About these data: all values are estimated by a machine-learned model of the named method and are neither calculated nor measured. Some random noise has been added.

For hexagonal La2O3 with substitutional Mn on the La site sitting right next to substitutional Br on the O site, the pair binding strength (energy by which the neutral pair lies below its separate neutral constituents) at the ML-HSE06 level of theory is about 0.8 eV.
With ML-r2SCAN, the film-substrate work of separation (including relaxation, with the impurity remaining on the surface where it is more stable) for a layer of Pd(001) on a substrate of SrMoO3(110) (cubic perovskite structure) with 4.5 atoms of Mn per square nanometre sandwiched between them (remark: not checked against measurements) is about 1.8 J/m².
System: Y(0001) on MoB(112) (α-MoB structure) with 8.7 atoms of Cr per square nanometre between them (remark: this method has passed no lab check, and failed one on pairs that react); functional: ML-r2SCAN+rVV10; work of separation (relaxed separated slabs minus the joined interface, per unit area, with the impurity on its preferred side): 3.8 J/m².
According to ML-r2SCAN+rVV10, the relaxed work of separation (cost per unit area of detaching the film, with the impurity on the more favourable face) for Ag(001) in contact with tetragonal zirconia-type ZrO2(101) across an interface containing 4.4 Al atoms per square nanometre (remark: this method failed a lab check: a work of adhesion's change between two substrates) equals 1.1 J/m².
Result for the Pd(111)/wolframite-type ZnWO4(010) junction incorporating O at a coverage of 0.60 ML (remark: this method failed a lab check: a work of adhesion's change between two substrates), ML-r2SCAN+rVV10 level, relaxed work of separation (impurity left on the energetically preferred surface): 0.43 J/m².
In this work, the relaxed work of separation (cost per unit area of detaching the film, with the impurity on the more favourable face) for the RuAl(110)/ReB2(11-20) (rhenium diboride structure) junction incorporating 4.0e14 B atoms per square centimetre (remark: not checked against measurements) at the ML-r2SCAN level is about 4.64 J/m2.
